Estimated by a model fitted to DFT

Crystal & Method & Work of separation [J/m²] \\
\hline
TaTe$_2$(20-1) [C2/m]/YMg(100) [Pm-3m] interface & surrogate r2SCAN+rVV10 & 1.84 \\
TaRu(111) [P4/mmm]/TaB$_2$(10-11) [P6/mmm] interface & surrogate r2SCAN+rVV10 & 4.03 \\